At the ML-r²SCAN level, monoclinic Nb₂Mg₂O₇ in P2₁/c shows a static permittivity of 14.8.
At the ML-r²SCAN level, Ra2TeO3F4 in Cmmm shows a static permittivity of 11.5.
According to ML-PBEsol+U, monoclinic ScMgF₆ in P2/m has a static permittivity of 8.4.
According to ML-r²SCAN, monoclinic Mo₃VO₁₁F in Pc has a static permittivity of 24.8.
At the ML-r2SCAN+U and HSE06 level, monoclinic Mo₂BiKO₈ in C2/c shows a static permittivity of 25.0.
At the ML-r2SCANh level, orthorhombic Sc₂ErLaO₆ in Pmc2₁ shows a static permittivity of 27.8.
At the ML-r²SCAN level, triclinic Tb₂CaRaH₁₀ in P1̄ shows a static permittivity of 13.1.
At the ML-r²SCAN level, orthorhombic Ti₂CaO₅ in Cmcm shows a static permittivity of 25.4.
At the ML-r²SCAN level, Mg3Al2Zn2S3O5 in P-1 shows a static permittivity of 8.8.
According to ML-HSE06, SrVBiPbO6 in P3m1 has a static permittivity of 38.7.
At the ML-r2SCAN+U and HSE06 level, rhombohedral Co₃MnBaO₈ in R3̄m shows a static permittivity of 11.3.
According to ML-r2SCANh, monoclinic Na₂Cr₂O₇·2H₂O in P2₁ has a static permittivity of 5.88.
According to ML-r²SCAN, orthorhombic FeSe₂ in Pnnm has a static permittivity of 22.4.
At the ML-r2SCANh level, CdSnHgAs5P in P21212 shows a static permittivity of 16.4.
According to ML-r2SCAN, with HSE06's ε∞, monoclinic PbMnLi₂O₄ in Pc has a static permittivity of 9.6.
According to ML-r²SCAN, AgGaSe2 in Pna21 has a static permittivity of 10.4.